Crystal; Space group; Case; Functional; Remark; (0/+) CTL above the VBM [eV]
MgGeAs2; I-42d; As vacancy; ML-DD-RSH-CAM; further charges may be stable; 0.48